Machine-learning estimates, not calculations

With ML-estimated HSE06, we obtain for substitutional Ga on the Zr site immediately neighbouring the As-on-O substitution in monoclinic ZrO2 (space group P21/c) a complex binding energy for total charge -2 of 0.79 eV.
Calculations on the first-neighbour pair formed by an extra Cl atom between lattice sites and Pd occupying one Si site in diamond cubic Si (space group Fd-3m) with ML-HSE06 (remark: shallow levels aren't counted) yield a location of ε(+1/0) above the valence band edge of 0.58 eV.
Calculations on F on Te's site next to Sr on Zn's site in zinc-blende ZnTe with ML-HSE06 yield a defect-pair binding energy for F_Te(+1) + Sr_Zn(0) → F_Te–Sr_Zn(+1) of 0.88 eV.
Calculations on Nb_Cd–V_Cd pair in the +1 charge state in zinc-blende CdTe with surrogate HSE06 yield a migration barrier of 1.78 eV.
Calculations on the 1NN complex of an extra C atom between lattice sites with an interstitial Na atom in zinc-blende AlAs with ML-estimated HSE06 yield a binding energy (positive if they attract) (between neutral defects) of 1.5 eV.
Calculations on the nearest-neighbour configuration of Hf on the Y sublattice and interstitial Na in cubic Y2O3 (space group Ia-3) with ML-estimated HSE06 (remark: shallow levels aren't counted) yield a +2/+1 charge-state transition energy above the VBM of 4.89 eV.
With ML-estimated HSE06, we obtain for B on Si's site next to Se on C's site in 3C-SiC (space group F-43m) a binding energy (positive if they attract) (Fermi level at mid-gap) of 2.11 eV.
Calculations on Ca at a site normally held by Al and the Fe-on-Al substitution on neighbouring sites in wurtzite AlN with ML-estimated HSE06 (remark: shallow levels aren't counted) yield a ε(-1/-2) measured down from the conduction band edge of 1.62 eV.
With surrogate HSE06, we obtain for one Ba atom in place of a host Zr atom and a single Cu atom replacing Zr side by side in ZrSiO4 (space group I41/amd) a binding energy (positive if they attract) (Ba_Zr(-2) + Cu_Zr(-3) → Ba_Zr–Cu_Zr(-5)) of -1.3 eV.
With estimated HSE06, we obtain for the Mn_Ga-C_i pair in zinc-blende GaSb a neutral binding energy of 0.63 eV.
Calculations on a defect pair of sulfur-site carbon and the vanadium interstitial in 2H-MoS2 (space group P6_3/mmc, hexagonal) with ML-predicted HSE06 yield an association energy for (C_S-vanadium_i)⁺¹ formed from C_S⁻¹ + vanadium_i⁺² (isolated defects minus complex) of 1.98 eV.
Calculations on a nearest-neighbor pair of La replacing a Ge atom and substitutional C on the O sublattice in alpha-quartz GeO2 with ML-predicted HSE06 (remark: shallow levels aren't counted) yield a transition level above valence band (-1/-2) of 5.04 eV.